Machine-learning estimates, not calculations

- film of Al(001) on Si3N4(10−10) (α-silicon nitride type): ML-predicted r²SCAN+rVV10 (remark: this method failed its lab check) work of separation (WoS) 2.7 J m-2